compound  method  remark  valence band discontinuity ΔE_v (positive if higher in the first layer) [eV]
Si/Si1−xGex (x = 0.21875) interface, pseudomorphic on Ge(110)  ML-HSE06 + spin-orbit coupling  this method failed a lab check  -0.11
Ge/AlxGa1−xAs (x = 0.4375) interface, pseudomorphic on Si0.75Ge0.25(110)  ML-HSE06 + spin-orbit coupling  this method failed a lab check  0.89
InxGa1−xP (x = 0.5)/Hg0.0625Cd0.9375Se0.875Te0.125 interface, pseudomorphic on InP(001)  ML-HSE06 + spin-orbit coupling  this method failed a lab check  0.13
Hg0.1875Zn0.625Cd0.1875S0.4375Se0.5625/In0.25Ga0.75As on Al0.9375Ga0.0625Sb(001)  ML-HSE06 + spin-orbit coupling  this method failed a lab check  -0.79
In0.875Ga0.125As0.3125P0.6875/In0.8125Al0.1875As on InP(001)  ML-HSE06 + spin-orbit coupling  this method failed a lab check  -0.26
GaAs/Al0.4375Ga0.5625As0.25Sb0.75 interface, pseudomorphic on GaAs(001)  ML-HSE06 + spin-orbit coupling  this method failed a lab check  -0.75
Al0.25Ga0.75As0.75Sb0.25/InP interface, pseudomorphic on GaAs(001)  ML-HSE06 + spin-orbit coupling  this method failed a lab check  0.56
Si0.28125Ge0.625Sn0.09375/Si0.21875Ge0.78125 on GaAs(001)  ML-HSE06 + spin-orbit coupling  this method failed a lab check  0.12
Zn0.75Cd0.25Se0.4375Te0.5625/AlxGa1−xSb (x = 0.375) interface, pseudomorphic on InP(001)  ML-HSE06 + spin-orbit coupling  this method failed a lab check  -1.00
Si1−xGex (x = 0.71875)/Si1−xGex (x = 0.28125) interface, pseudomorphic on Si(001)  ML-HSE06 + spin-orbit coupling  this method failed a lab check  0.46
InxGa1−xAs (x = 0.4375)/In0.25Al0.75As0.25Sb0.75 interface, pseudomorphic on InP(110)  ML-HSE06 + spin-orbit coupling  this method failed a lab check  -0.46
Si1−xGex (x = 0.40625)/Si interface, pseudomorphic on Si0.25Ge0.75(001)  ML-HSE06 + spin-orbit coupling  this method failed a lab check  0.20
GaAs1−xPx (x = 0.0625)/Al0.4375Ga0.5625As0.9375Sb0.0625 interface, pseudomorphic on In0.25Al0.75As(001)  ML-HSE06 + spin-orbit coupling  this method failed a lab check  0.18
InP/ZnxCd1−xSe (x = 0.4375) interface, pseudomorphic on MgS(110)  ML-HSE06 + spin-orbit coupling  this method failed a lab check  0.46
MgxZn1−xO (x = 0.25)/AlxGa1−xN (x = 0.3125) interface, pseudomorphic on Al0.5Ga0.5N(10−10)  ML-HSE06 + spin-orbit coupling  this method failed a lab check  0.12
Si0.875Ge0.125/Si on Si0.75Ge0.25(110)  ML-HSE06 + spin-orbit coupling  this method failed a lab check  0.07